# Approximate values from a learned model

Q: What does ML-DFT-r2SCAN give for Ir<sub>2</sub>O<sub>3</sub>F [Amm2, #38]?
A: The plasma frequency is 2.47 eV.

Task: estimate the ML-DFT-r2SCAN result for the Rh<sub>4</sub>Pt<sub>4</sub>Cr (211) surface [I4/mmm, #139].
Answer: surface energy 2.32 J/m²

Q: What does ML-DFT-r2SCAN give for amorphous Sr67Ni33 at 2.555 g/cm³ (remark: a learned potential made the glass)?
A: The static dielectric constant is 14.9.

Task: estimate the ML-G0W0 with spin-orbit coupling result for KCs3UO5 [Cm].
Answer: predicted band gap 4.86 eV

Task: estimate the ML-r²SCAN+rVV10 with HSE06 band edges result for Au(001) on a Ta<sub>2</sub>O<sub>5</sub>(111) substrate.
Answer: electron barrier 1.50 eV

Q: What does ML-r²SCAN with HSE06 band edges give for Ta3B4 on GaN(000-1) (remark: this method failed a lab check)?
A: The electron barrier is 0.55 eV.

Q: What does ML-DFT-r2SCAN give for amorphous B–Si–O (30.3 at.% B, 8.1 at.% Si and 61.6 at.% O) (remark: a learned potential made the glass)?
A: The static dielectric constant is 3.64.

Q: What does ML-DFT-r2SCAN give for amorphous ZrBP (atomic ratio Zr:B:P = 5:19:76) (remark: a learned potential made the glass)?
A: The formation energy is -0.16 eV/atom.